Pa2BaSr3Sb6 (C2/m) by ML-r2SCAN+rVV10 → m_h 1.06 m_0
ScPd2Ga/Si(100) by ML-r²SCAN → interfacial energy γ 0.47 J m-2
amorphous RhGeSe (atomic ratio Rh:Ge:Se = 25:43:32) by ML-r2SCAN+rVV10 (remark: a learned potential made the glass) → ρ 5.89 g/cm^3
AlGaCu2Te4 (I-4), Sb atom occupying a Te lattice site by ML-r2SCAN+rVV10 with HSE06 band edges (remark: further charges may be stable) → transition level ε(0/-) measured from the VBM 0.19 eV